Estimates, from a fitted model

For each compound: ML-estimated formation enthalpy [eV per atom]; ML-estimated modulus of compression [GPa]; ML-estimated volume per atom [Å³]; ML-estimated thermal conductivity k [W/(m K)]
LiN₆: 0.29 18 11.8 3.00
hafnium diarsenide: -0.85 130 18.5 4.65
GdCu3: -0.17 80 16.6 25.9
GaCoAs: -0.35 120 15.0 13.4
HoBrO: -3.29 47 19.9 3.44
W₂Sn₆Tm₆O₂₇: -2.79 170 12.3 2.86
Mn₇GeO₁₂: -2.03 170 10.3 4.21
GaBaSbO₅: -2.35 100 14.3 2.87